A fitted model's guesses for real and hypothetical materials (not simulated directly):

Formula & Functional & Density [g/cm³] \\
\hline
glassy SiTiLaOxNy (Si:Ti:La = 74:14:12, O:N = 63:37) & an ML model of a learned potential & 3.31 \\
glassy SiTiOxNy (Si:Ti = 93:7, O:N = 84:16) & an ML model of a learned potential & 2.40 \\
amorphous Mg42Al36Si22 oxide & an ML model of a learned potential & 2.76 \\
glassy SiAlYOxNy (Si:Al:Y = 89:7:4, O:N = 86:14) & an ML model of a learned potential & 2.48 \\
amorphous Ge38As34Te22Se6 & an ML model of a learned potential & 5.03 \\
a-SiO$_{2}$-Ta$_{2}$O$_{5}$-Al$_{2}$O$_{3}$ (22.5 mol% Ta$_{2}$O$_{5}$ and 2.5 mol% Al$_{2}$O$_{3}$, balance SiO$_{2}$) & an ML model of a learned potential & 3.90 \\
glassy Si0.17Sb0.13Te0.7 & an ML model of a learned potential & 5.06 \\
glassy SiSrAlOxNy (Si:Sr:Al = 80:12:8, O:N = 91:9) & an ML model of a learned potential & 2.63 \\
glassy Ge0.2Sb0.07Te0.5Se0.23 & an ML model of a learned potential & 5.08 \\
glassy Mg0.46La0.28Si0.26O1.4 & an ML model of a learned potential & 4.14 \\
glassy SiLaTaOxNy (Si:La:Ta = 59:23:18, O:N = 74:26) & an ML model of a learned potential & 4.65 \\
glassy Ge0.21Te0.79 & an ML model of a learned potential & 5.38 \\
glassy SiTaYOxNy (Si:Ta:Y = 60:21:19, O:N = 70:30) & an ML model of a learned potential & 4.41 \\
glassy Ge0.38Si0.07As0.09Se0.46 & an ML model of a learned potential & 4.41 \\
glassy Ga0.06Ge0.81As0.13 & an ML model of a learned potential & 4.89 \\
glassy Si0.87Sr0.13O1.87 & an ML model of a learned potential & 2.50 \\
glassy Si0.56Sc0.27Mg0.17O1.695 & an ML model of a learned potential & 2.74 \\
glassy MgSiLaOxNy (Mg:Si:La = 47:30:23, O:N = 60:40) & an ML model of a learned potential & 4.03 \\
glassy Ge0.38Si0.24Se0.12S0.26 & an ML model of a learned potential & 3.41 \\
amorphous Ga70La23Ti7 oxide & an ML model of a learned potential & 4.83 \\
amorphous Sc50Si32Mg18 oxide & an ML model of a learned potential & 3.23 \\
glassy Y0.56Al0.29Ti0.09Si0.06O1.575 & an ML model of a learned potential & 4.34 \\
glassy Al0.08Ge0.19As0.1Te0.63 & an ML model of a learned potential & 5.16 \\
amorphous Ge20Ga14Sb5S45Se16 & an ML model of a learned potential & 3.67 \\